Estimates only: a machine-learned model predicted what each named method would give, and no value below is a calculation or measurement. Some random noise has been added.

According to ML-predicted HSE06, the defect-defect binding energy for monolayer WS2 containing Ga on the W sublattice and F substituting for S as nearest neighbours (remark: all defects neutral) equals 2.82 eV.
For an extra H atom between lattice sites in the interfacial region of V3Ge/Si(001) (remark: an idealized interface), the ML-predicted r2SCAN bulk-to-interface transfer energy (dopant energy at the best interface site minus that in the semiconductor) is about -0.6 eV.
The ML-predicted r2SCAN+rVV10 prediction for the relaxed separation work of an overlayer of Cu(001) on Ti-ended TiB2(0001) (aluminium diboride structure) with 0.75 ML of N at the buried interface (remark: this method has passed no lab check, and failed one on pairs that react) is 2.7 J/m².
Based on ML-predicted HSE06, the neutral-pair binding energy for the first-neighbour pair formed by one Mg atom in place of a host Si atom and Hf at a site normally held by Si in Si is estimated at 2.0 eV.
The ML-predicted r2SCAN data give the segregation energy (dopant energy at the best interface site minus that inside the semiconductor) for an interstitial O atom at the boundary between Si(001) and a film of Os (remark: an idealized interface) as -1.2 eV.
With the ML-predicted HSE06 functional, the trap binding energy (last interstitial only, all species neutral, positive if trapped) for a single Ag interstitial held at a monovacancy with three Te substituted in its first shell in Si (Fd-3m) works out to 2.0 eV.
What does ML-predicted HSE06 give for the incremental binding energy (separate cluster and interstitial minus the combined complex, all neutral) of the Zn_i defect added to the vacancy-centred In2V cluster in germanium? 3.10 eV.
Turning to one Se atom in place of a host Ge atom as a nearest neighbour of a single Cd atom replacing Si in SiGe, ordered as zinc blende (the real alloy is random), the ML-predicted HSE06 pair binding strength (energy by which the neutral pair lies below its separate neutral constituents) amounts to about 2.5 eV.
ML-predicted HSE06 puts the pair binding energy (neutral charge states, negative if unbound) for Al at an interstitial site as a nearest neighbour of an interstitial Ru atom in ZnO (P63mc) at 1.27 eV.
For reference, the ML-predicted r2SCAN bulk-to-interface transfer energy (dopant energy at the best interface site minus that in the semiconductor) for an interstitial Zr atom at the boundary between Si(001) and a film of Hf3Si2 (remark: an idealized interface) is about -2.59 eV.
